Q: What does ML-DFT (r2SCAN) give for K₂Al₂OSe₃(110) (No. 2)?
A: The valence band maximum below the vacuum level is 4.8 eV.

Q: What does ML-DFT (r2SCAN) give for BaEr₂PtO₅(103) (No. 62) (remark: 4f levels left out)?
A: The valence band maximum below the vacuum level is 3.9 eV.

Q: What does ML-DFT (r2SCAN) give for the (101) surface of Be2GaGeHfN5 (P21)?
A: The valence band maximum below the vacuum level is 5.6 eV.

Task: estimate the ML-r²SCAN+rVV10 result for Zn₃InPTe₃(112̄0) (No. 160).
Answer: valence band maximum below the vacuum level 5.4 eV

Task: estimate the ML-DFT (r2SCAN) result for the (102) surface of LiZn2AlSe4 (I-42m).
Answer: valence band maximum below the vacuum level 6.0 eV

Q: What does ML-DFT (r2SCAN) give for Li₂TeS₂(110) (No. 109)?
A: The valence band maximum below the vacuum level is 5.4 eV.

Task: estimate the ML-r²SCAN+rVV10 result for As₂SnO₅(100) (No. 36).
Answer: valence band maximum below the vacuum level 6.5 eV

Task: estimate the ML-DFT (r2SCAN) result for the (112) surface of Sr4Ca11SnO16 (I4/mmm).
Answer: valence band maximum below the vacuum level 3.0 eV